Surrogate-model predictions

Q: What does estimated r²SCAN+rVV10 give for Fm-3m Co2MnSi(110) on Pm-3n V3Ge(110)?
A: The work of separation is 4.72 J/m².

Task: estimate the estimated r²SCAN+rVV10 result for Sr(111) on GeO2(0001) (quartz structure) (remark: this method failed a lab check: a work of adhesion's change between two substrates).
Answer: work of separation 1.4 J/m²

Q: What does estimated r²SCAN+rVV10 give for I4/mcm SrS2(100) on R-3m Ba3Nb2O8(01-12)?
A: The work of separation is 1.15 J/m².

Q: What does estimated r²SCAN+rVV10 give for body-centered cubic Ta(100)/tetragonal Ba2ZnN2(001) (remark: this method failed a lab check: work of separation)?
A: The work of separation is 1.98 J/m².

Q: What does estimated r²SCAN+rVV10 give for a Mo(110) coating on O-ended PdCoO2(0001) (delafossite type) (remark: this method has passed no lab check, and failed one on pairs that react)?
A: The work of separation is 4.45 J/m².

Task: estimate the estimated r²SCAN+rVV10 result for P6/mmm SrPd5(11-21) on Cmce P(010) (remark: this method failed a lab check: work of separation).
Answer: work of separation 2.05 J/m²

Task: estimate the estimated r²SCAN+rVV10 result for P-3m1 Sc2C(0001) on P-3m1 Mg3Sb2(0001) (remark: this method failed a lab check: work of separation).
Answer: work of separation 1.74 J/m²

Task: estimate the estimated r²SCAN+rVV10 result for I4/mcm Ta2Ni(211) on F-43m ScPtSb(110) (remark: this method failed a lab check: work of separation).
Answer: work of separation 3.07 J/m²